In0.375Ga0.625As/In0.9375Ga0.0625As on GaSb(001) by ML-HSE06 with spin–orbit coupling (remark: this method failed a lab check) -> band offset CBM(In0.9375Ga0.0625As) − CBM(In0.375Ga0.625As) -0.1 eV
In0.5Ga0.5As0.75Sb0.25/Zn0.5Cd0.5Se heterojunction grown on Zn0.25Cd0.75Se(001) by ML-HSE06 with spin–orbit coupling (remark: this method failed a lab check) -> band offset CBM(Zn0.5Cd0.5Se) − CBM(In0.5Ga0.5As0.75Sb0.25) 0.2 eV
AlAs0.8125P0.1875/Al0.75Ga0.25P0.3125Sb0.6875 heterojunction grown on GaSb(001) by ML-HSE06 with spin–orbit coupling (remark: this method failed a lab check) -> band offset CBM(Al0.75Ga0.25P0.3125Sb0.6875) − CBM(AlAs0.8125P0.1875) 0.4 eV
Al0.125Ga0.875As0.625P0.375/Si0.125Ge0.875 heterojunction grown on GaAs(001) by ML-HSE06 with spin–orbit coupling (remark: this method failed a lab check) -> band offset CBM(Si0.125Ge0.875) − CBM(Al0.125Ga0.875As0.625P0.375) -0.2 eV